ScTa₃N₄(2 0 1) surface (Cmmm, No. 65)
functional: ML-r2SCAN meta-GGA
work function Φ: 2.70 eV

a-Al-Si-O-N (cation ratio Al:Si = 59:41, N/(N+O) = 0.13)
functional: ML-HSE06 hybrid DFT
remark: a learned potential made the glass
estimated gap with tail states: 4.68 eV

YCo₂Zn₄ (I4/mmm, No. 139)
functional: ML-r²SCAN, quasi-harmonic to first order
direction-averaged linear expansion coefficient αL(300 K) computed with the r2SCAN functional: 15.4 ppm/°C

BaTh2NpN5 (Immm)
functional: ML-r2SCAN meta-GGA
electron effective mass m*: 1.78 m_e

Bi7AlSi8O28 (C2)
functional: ML-HSE06 hybrid DFT
estimated E_gap: 4.27 eV

Pb₂(BO₃)Br (P321, No. 150), B-site Be (BeB)
functional: ML-r²SCAN with HSE06 band edges
remark: further charges may be stable
E(-1/0) - E_VBM: 0.74 eV

Im-3m V(110) on P63/mmc MoS2(0001)
functional: ML-r²SCAN+rVV10
remark: this method failed a lab check
work of interfacial separation: 2.12 J m-2

amorphous gallium scandium oxide (Sc/(Ga+Sc) = 0.23)
functional: an ML model of a learned potential
mass density ρm: 4.20 g cm⁻³

monoclinic Ni₅Ge₃(100) on trigonal Er₂O₂Se(011̄1), coincidence cell 3
functional: ML-r²SCAN+rVV10 with HSE06 band edges
remark: this method failed a lab check; 4f levels left out
ΦBn: 1.60 eV

cubic PbS(100) deposited on monoclinic Cu₂SnS₃(010)
functional: ML-r²SCAN+rVV10 with HSE06 band edges
valence-band offset (PbS minus Cu₂SnS₃): 0.14 eV

CsCu₂NbS₄ (Pna2₁, No. 33)
functional: ML-r²SCAN+rVV10
electron effective mass m*: 3.2 m_e

SbScWO₆ (Cmmm, No. 65)
functional: ML-r2SCAN meta-GGA
r2SCAN-BTE orientationally averaged lattice thermal conductivity at 300 K in the isotopically pure limit: 8.1 W/m·K